| formula | symmetry | functional | reflectance (dip in reflectance) [%] |
|---|---|---|---|
| Mg2Rh3Si2 | R-3m | ML-r2SCAN meta-GGA | 44.7 |